Estimated by a model fitted to DFT

formula; symmetry; system; functional; remark; result
quartz-type GeO2; -; nearest-neighbour pair of one Al atom in place of a host Ge atom and an interstitial Cr atom; ML-estimated HSE06; -; reaction energy gain for Al_Ge(-1) + Cr_i(0) → Al_Ge–Cr_i(-1) 0.42 eV
cubic GaAs; -; interstitial Li next to interstitial Li; surrogate HSE06; -; reaction energy gain for Li_i(+1) + Li_i(+1) → Li_i–Li_i(+2) -0.3 eV
α-quartz SiO2; P3221; complex of an extra, interstitial H atom and a K atom at an interstitial site; ML-predicted HSE06; -; binding energy (positive if they attract) (H_i(-1) + K_i(-1) → H_i–K_i(-2)) -0.38 eV
monoclinic ZrO2; -; B_Zr + V_Zr complex [-5]; surrogate HSE06; -; migration barrier 2.36 eV
diamond; -; Re on C's site next to Si on C's site; ML-HSE06; shallow levels aren't counted; transition level above valence band (+2/+1) 2.18 eV
baddeleyite-type HfO2; -; V_O-Ni_i pair; ML-HSE06; shallow levels aren't counted; energy of the +4/+3 transition below the conduction band bottom 4.04 eV
zinc-blende GaSb; F-43m; extra, interstitial carbon atom paired with a fluorine interstitial; ML-predicted HSE06; -; binding energy (positive if they attract) (C_i(0) + F_i(-1) → C_i–F_i(-1)) 0.59 eV
rock-salt MgO; -; first-neighbour pair formed by a vacancy on the O sublattice and Cd occupying one Mg site; estimated HSE06; -; energy gain upon Cd_Mg(0) + v_O(+1) → Cd_Mg–v_O(+1) 0.46 eV
tetragonal SrTiO3; I4/mcm; N_i interstitial beside calcium on the strontium site; ML-HSE06; -; pair binding energy (Ca_Sr(0) + N_i(0) → Ca_Sr–N_i(0)) 0.05 eV
theta-Al2O3; -; complex formed by a vanadium interstitial and a K interstitial; ML-predicted HSE06; shallow levels aren't counted; donor level (0/+) above Ev 5.52 eV
zircon, ZrSiO4; -; +1 state of Sb in interstitial configuration; estimated r2SCAN; -; kinetic barrier to long-range diffusion 0.58 eV
zinc-blende AlAs; -; nearest-neighbor pair of tungsten at an aluminum site and an Ag_Al substitution; ML-HSE06; shallow levels aren't counted; ε(-1/-2) measured down from the conduction band edge 0.06 eV
hexagonal La2O3; P-3m1; complex of an extra, interstitial H atom and a Li_i interstitial; ML-predicted HSE06; -; binding energy of the pair in charge state 0 0.31 eV
zinc-blende SiC; -; interstitial K beside Pd in place of one C atom; ML-predicted HSE06; -; pair binding energy (Pd_C(+1) + K_i(+1) → Pd_C–K_i(+2)) -0.06 eV
Si-I; -; W substituting for Si paired with one P atom in place of a host Si atom at nearest-neighbour distance; surrogate HSE06; -; charge-neutral pair binding energy 0.7 eV
zinc-blende InP; -; In-site Ga neighboring interstitial vanadium; ML-HSE06; -; pairing energy (p-type limit, EF = Ev, energy released on pairing) 0.19 eV
bixbyite In2O3; -; Hf substituting for In immediately neighbouring the Cl_i defect; estimated HSE06; -; binding energy of the neutral pair -0.2 eV
β-Si3N4; P63/m; Hf substituting for Si paired with interstitial Na; ML-estimated HSE06; -; association energy for Hf_Si(0) + Na_i(-1) → Hf_Si–Na_i(-1) 1.7 eV
zinc-blende ZnS; -; Ba on Zn's site next to interstitial Fe; ML-HSE06; -; neutral complex dissociation energy 0.14 eV
TiO2; I41/amd; interstitial Fe diffusion, anatase, charge +1; ML-HSE06; -; kinetic barrier to long-range diffusion 0.77 eV
h-BN; P63/mmc; Cl_N-Na_i complex; ML-predicted HSE06; shallow levels aren't counted; +3/+1 level relative to the VBM 2.1 eV
zircon-type hafnium silicate; -; vanadium interstitial defect adjacent to a Mn atom occupying a Hf lattice site; estimated HSE06; shallow levels aren't counted; trap depth E_c − E_t (0/−1) 2.71 eV
orthorhombic Si2N2O; -; Mo_Si substitution next to a H interstitial; ML-predicted HSE06; shallow levels aren't counted; depth of the +3/+2 level below the CBM 5.8 eV
ZnSe; -; +2 state of mobile interstitial Mo, zinc-blende; ML-estimated r2SCAN; -; hopping barrier for long-range diffusion 0.96 eV
HfZrO4; Pc; single Sr atom replacing Hf adjacent to W occupying one Zr site, an ordered alloy; ML-predicted HSE06; shallow levels aren't counted; position of the -4/-5 level above the VBM 5.32 eV
wurtzite GaN; -; La on Ga's site next to Sc on Ga's site; ML-predicted HSE06; -; fixed-charge binding energy for La_Ga(0) + Sc_Ga(0) → La_Ga–Sc_Ga(0) 0.03 eV
In0.5Ga0.5As, with In and Ga in alternate (001) planes (the real alloy is mostly random); -; B atom at an interstitial site [+3]; estimated HSE06; -; kinetic barrier to long-range diffusion 1.25 eV
BAs; F-43m; +1 state of diffusing Ta interstitials, zinc-blende; ML-predicted HSE06; -; long-range migration barrier 2.66 eV
bixbyite Y2O3; -; vacancy of O next to interstitial C; ML-estimated HSE06; shallow levels aren't counted; transition level above valence band (+2/0) 2.93 eV
wurtzite AlN; P63mc; first-neighbour pair formed by a single W atom replacing Al and a single Fe atom replacing Al; estimated HSE06; shallow levels aren't counted; 0/-1 ionization level above the VBM 4.34 eV
Cu2O; Pn-3m; complex of an extra, interstitial Cu atom and a Li atom at an interstitial site; ML-estimated HSE06; -; binding energy for Cu_i(+1) + Li_i(+1) → Cu_i–Li_i(+2) -0.27 eV
bulk 2H-WSe2; -; S at a site normally held by Se adjacent to one Sc atom in place of a host W atom; ML-estimated HSE06; -; binding energy (positive if they attract) (between neutral defects) 0.32 eV